Neural-network predictions (not first-principles results).

tetragonal YSi$_2$ (001)/cubic Y$_2$Ti$_2$O$_7$ (100); ML-r2SCAN+rVV10 (remark: this method failed a lab check); work of separation: 1.13 J/m2
cubic Pd (100)/cubic PtIn$_2$ (110); ML-r2SCAN+rVV10 (remark: this method failed a lab check); work of separation: 3.27 J/m2
tetragonal BaNb$_4$O$_6$ (001)/cubic ZnTe (100); ML-r2SCAN+rVV10 (remark: this method failed a lab check); work of separation: 0.77 J/m2
Pnnm CaCl2(010) on P-3m1 Sb2Te(0001); ML-r2SCAN+rVV10 (remark: this method failed a lab check); work of separation: 0.22 J/m2
cubic GaAs (100)/tetragonal BaS$_3$ (100); ML-r2SCAN+rVV10 (remark: this method failed a lab check); work of separation: 1.37 J/m2
cubic MgAu (111)/SrTe$_3$ (101) [P$\bar{4}$2$_1$m]; ML-r2SCAN+rVV10 (remark: this method failed a lab check); work of separation: 1.22 J/m2
cubic ErMg (100)/hexagonal CuI (11$\bar{2}$0); ML-r2SCAN+rVV10 (remark: this method failed a lab check); work of separation: 1.89 J/m2
hexagonal Cr$_2$AlC (0001)/hexagonal BaAl$_2$O$_4$ (0001); ML-r2SCAN+rVV10 (remark: this method failed a lab check); work of separation: 2.08 J/m2
cubic LiF (100)/tetragonal Bi$_2$O$_2$Se (101); ML-r2SCAN+rVV10 (remark: this method failed a lab check); work of separation: 0.26 J/m2
Fddd SrN6(011) on Im-3m Fe(100); ML-r2SCAN+rVV10 (remark: this method failed a lab check); work of separation: 1.38 J/m2
hexagonal WSe$_2$ (0001)/hexagonal MoTe$_2$ (0001); ML-r2SCAN+rVV10 (remark: this method failed a lab check); work of separation: 0.32 J/m2
Pna21 MgGeN2(010) on P63mc GaN(10-10); ML-r2SCAN+rVV10 (remark: this method failed a lab check); work of separation: 3.64 J/m2